Formula	Method	Remark	W_sep [J/m^2]
Ni(111) on KBr(110) (rock salt structure)	ML-r2SCAN+rVV10	this method failed a lab check	0.56
Pt(111) coating on Si-terminated W5Si3-structured Mo5Si3(110)	ML-r2SCAN+rVV10	this method failed a lab check	4.17
Al(001) coating on Co2Si-structured Ni2Si(101)	ML-r2SCAN+rVV10	this method failed a lab check	3.27
Pb(111) on TeO2(100) (paratellurite structure)	ML-r2SCAN+rVV10	this method failed a lab check	0.31
Co(0001) on SiO2(0001) (quartz structure)	ML-r2SCAN+rVV10	this method failed a lab check	0.30
Ag(001) coating on olivine-structured BeAl2O4(100)	ML-r2SCAN+rVV10	this method failed a lab check	1.22
V(110) coating on matlockite-structured LaOBr(001)	ML-r2SCAN+rVV10	this method failed a lab check	0.69
Pb(111) coating on scheelite-structured LiYF4(101)	ML-r2SCAN+rVV10	this method failed a lab check	0.27